README: all listed values are machine-learned estimates of what the stated method would give and should not be cited as calculations or measurements. Some random noise has been added.

If you need the E_b for neutral pair from neutral constituents (positive if bound) for an interstitial copper atom neighboring substitutional chromium in Ge, ML-HSE06 hybrid DFT gives about 2.0 eV.
The ML-r2SCAN meta-GGA result for the segregation energy (best interface site versus semiconductor bulk, negative values favour pile-up) of In on a host lattice site at the interface of Hf3Si2 on Si(111) (remark: an idealized interface) is -0.8 eV.
Our ML-r2SCAN meta-GGA estimate of the segregation energy (final minus initial energy as the dopant leaves the semiconductor interior for the best interface site) for the Cu_i defect placed at the V3Ge-on-Si(111) interface (remark: an idealized interface) is -1.50 eV.
For the binding energy for neutral defects (positive if bound) of the O–H complex (O(i)–H(C)) in 4H-silicon carbide, ML-HSE06 hybrid DFT yields 4.4 eV.
Based on ML-HSE06 hybrid DFT, the complex binding energy (neutral defects, energy cost of separating the pair) for C on Si's site next to Cd on Si's site in zinc-blende SiGe (F-43m, an ordered alloy) is estimated at 0.1 eV.
Density functional theory with ML-HSE06 hybrid DFT puts the binding energy E_b (positive means attraction) for neutral defects for rhenium replacing gallium paired with barium replacing gallium (ReGa–BaGa) in wurtzite gallium nitride (P63mc) at 1.40 eV.
System: the Cu(001)/ζ-Fe2N-structured W2C(111) interface with 12.2 N atoms per square nanometre (remark: this method has passed no lab check, and failed one on pairs that react); functional: ML-r2SCAN+rVV10; relaxed separation work: 2.2 J/m².
Applied to the dopant-decorated vacancy S2V in α-Ge with interstitial Cu attached, ML-HSE06 hybrid DFT gives the capture energy (drop in energy on adding one neutral interstitial to the neutral cluster) as 2.5 eV.
Entry for TiN(001) bonded to SiO2(0001) (quartz type) with 9.7 atoms/nm² of Al in between (remark: not checked against measurements): ML-r2SCAN meta-GGA film-substrate work of separation (including relaxation, with the impurity remaining on the surface where it is more stable) = 0.2 J/m².
Within the ML-HSE06 hybrid DFT approximation, the pair binding energy for neutral pair from neutral constituents (positive means attraction) for a ruthenium–tantalum defect pair (Ru$_{Si}$–Ta$_{Si}$) in diamond cubic silicon (Fd$\bar{3}$m, No. 227) takes the value 2.3 eV.
Density functional theory with ML-r2SCAN meta-GGA puts the relaxed work of separation (impurity left on the energetically preferred surface) for SiO2(111) (α-cristobalite type) covered first with C at a coverage of 0.35 ML and then with Rh(111) (remark: not checked against measurements) at 0.41 J/m².
When NiAl(110) deposited over Cl at an areal density of 4.1 nm^-2 on olivine-structured BeAl2O4(100) (remark: this method failed a lab check: a work of adhesion's change between two substrates) is treated with ML-r2SCAN+rVV10, the work of adhesion (energy per area to part the interface into relaxed surfaces, leaving the impurity where the energy is lower) is about 0.8 J/m².
